Crystal & Theory & Mass density (ρ) [g/cm^3] \\
\hline
a-Si$_{29.3}$Ta$_{3.1}$Mg$_{2.1}$O$_{59.6}$N$_{5.9}$ & an ML model of a learned potential & 2.8 \\
amorphous gallium-germanium-silicon-selenium (10 at.% Ga, 14 at.% Ge, 10 at.% Si and 66 at.% Se) & an ML model of a learned potential & 3.9 \\
a-Ta$_{17.2}$Si$_{11.5}$Y$_{7.2}$O$_{38.4}$N$_{25.6}$ & an ML model of a learned potential & 6.1 \\
a-Al$_{20.6}$Si$_{15.7}$Y$_{1.1}$O$_{59.4}$N$_{3.1}$ & an ML model of a learned potential & 2.7 \\
amorphous Sb74Mg26 oxide & an ML model of a learned potential & 4.3 \\
a-Si$_{28.4}$Ta$_{6.7}$O$_{48.1}$N$_{16.9}$ & an ML model of a learned potential & 3.5 \\
amorphous gallium-silicon-selenium (5 at.% Ga, 35 at.% Si and 60 at.% Se) & an ML model of a learned potential & 3.2 \\
amorphous arsenic-tellurium-selenium (33 at.% As, 17 at.% Te and 50 at.% Se) & an ML model of a learned potential & 4.6 \\
amorphous Se52Sr48 oxynitride with 39% N & an ML model of a learned potential & 4.1 \\
a-Si$_{17.9}$Sc$_{14}$Al$_{7}$O$_{48.2}$N$_{12.8}$ & an ML model of a learned potential & 3.0 \\
amorphous silicon-arsenic-tellurium-sulfur (20 at.% Si, 10 at.% As, 38 at.% Te and 32 at.% S) & an ML model of a learned potential & 3.6 \\
a-Si$_{30.5}$Mg$_{10.2}$O$_{35.6}$N$_{23.7}$ & an ML model of a learned potential & 2.7 \\
a-Ga$_{44.1}$O$_{35.2}$N$_{20.7}$ & an ML model of a learned potential & 4.4 \\
a-AsSe & an ML model of a learned potential & 4.3 \\
a-Si-Mg-Al-O (cation ratio Si:Mg:Al = 51:32:17) & an ML model of a learned potential & 2.5 \\
amorphous silicon-arsenic-tellurium-selenium (12 at.% Si, 56 at.% As, 11 at.% Te and 21 at.% Se) & an ML model of a learned potential & 4.2 \\
SiLaTaOxNy glass (Si:La:Ta = 49:45:6, O:N = 66:34) & an ML model of a learned potential & 5.0 \\
amorphous germanium-silicon-selenium (15 at.% Ge, 23 at.% Si and 62 at.% Se) & an ML model of a learned potential & 3.5 \\
amorphous germanium-silicon-arsenic-sulfur (17 at.% Ge, 14 at.% Si, 28 at.% As and 41 at.% S) & an ML model of a learned potential & 3.0 \\
amorphous Ga11Si16As46Te27 & an ML model of a learned potential & 4.6 \\
a-Si$_{23.3}$Mg$_{16.9}$O$_{52.7}$N$_{7.2}$ & an ML model of a learned potential & 2.6 \\
amorphous Si57Sr29Mg9Cr5 oxide & an ML model of a learned potential & 3.1 \\
a-Si-La-Ta-Al-O (cation ratio Si:La:Ta:Al = 41:35:18:6) & an ML model of a learned potential & 4.9 \\
amorphous Ge36Ga10Se54 & an ML model of a learned potential & 4.7 \\